ML-r²SCAN+rVV10 gives Ga₂BAsSe₃ in Cm an elastic stiffness C13 of 29 GPa.

ML-r²SCAN gives Sc₂Ti₂BiAs in P-6m2 an elastic stiffness C13 of 50 GPa.

ML-r²SCAN predicts that La₁₁BeSi₇Pd₅ in Pnma has an elastic stiffness C13 of 48 GPa.

ML-r²SCAN predicts that Ta₂Zn₃Ni₂Ag₃ in P-4m2 has an elastic stiffness C13 of 129 GPa.

ML-r²SCAN gives Nb₅Ga in Cmmm an elastic stiffness C13 of 141 GPa.

ML-r²SCAN predicts that Sc4RhC3 in Pmmm has an elastic stiffness C13 of 86 GPa.

ML-r²SCAN gives LaMgZn₂In in I4/mmm an elastic stiffness C13 of 42 GPa.

ML-r²SCAN predicts that K2TiAl4Si3O15 in Fdd2 has an elastic stiffness C13 of 32 GPa.

ML-r²SCAN predicts that ScUCo4B7 in P-3m1 has an elastic stiffness C13 of 115 GPa.

ML-r²SCAN predicts that Ir₃Cu₄Zn₂ in C2/m has an elastic stiffness C13 of 144 GPa.

ML-r²SCAN+U predicts that La₂CeGaO₆ in P2₁/c has an elastic stiffness C13 of 113 GPa.

ML-r²SCAN gives Co₃Ga₈ in C2/m an elastic stiffness C13 of 68 GPa.